ML-r2SCAN meta-GGA gives Mg3Zr3N (Fd-3m) an electron-phonon resistivity at 300 K of 130 uOhm cm. ML-r2SCAN meta-GGA gives Sc₃IrP₃Zn₂ (C2/m) an electron-phonon resistivity at 300 K of 74 uOhm cm. ML-r2SCAN meta-GGA predicts that TiBe3Pd8 (C2/m) has an electron-phonon resistivity at 300 K of 15.1 uOhm cm. ML-r2SCAN meta-GGA predicts that Nd3Ga4Si4 (Immm) has an electron-phonon resistivity at 300 K of 39.4 uOhm cm.